Machine-learning estimates, not calculations

Within estimated HSE06, a nearest-neighbor pair of a Cu interstitial and N in place of one O atom in m-ZrO2 (remark: shallow levels aren't counted) is found to have a thermodynamic charge transition level (+6/+4) from the valence band of 1.14 eV.
The Cl_N-K_i complex in wurtzite GaN was studied in ML-estimated HSE06 (remark: shallow levels aren't counted), where its ε(+3/+1) above the valence band maximum equals 2.54 eV.
The first-neighbour pair formed by a single Ca atom replacing Zr and La occupying one Hf site in Hf0.5Zr0.5O2 in hafnia's polar orthorhombic form, with Hf and Zr in alternate (001) planes was studied in ML-estimated HSE06 (remark: shallow levels aren't counted), where its (-1/-3) level measured from the valence band maximum equals 1.47 eV.
Within ML-predicted HSE06, interstitial Cu next to interstitial N in baddeleyite-type HfO2 (remark: shallow levels aren't counted) is found to have a thermodynamic charge transition level (+3/+2) from the valence band of 1.9 eV.
A complex of a P atom occupying a Ga site and an extra, interstitial Ga atom in β-Ga2O3 was studied in ML-HSE06 (remark: shallow levels aren't counted), where its transition level for +3/+1 relative to the VBM equals 3.44 eV.
The Ag_Si-Pt_Si pair in silicon was studied in ML-HSE06 (remark: shallow levels aren't counted), where its 0/-1 level relative to the VBM equals 0.62 eV.
Within ML-HSE06, B on Al's site next to Ga on Al's site in α-Al2O3 (R-3c) (remark: shallow levels aren't counted) is found to have a +1/0 level, VBM-referenced of 0.86 eV.
The As_O substitutional defect immediately neighbouring As substituting for O in alpha-quartz SiO2 (P3221) was studied in ML-predicted HSE06 (remark: shallow levels aren't counted), where its transition level above valence band (+1/0) equals 3.06 eV.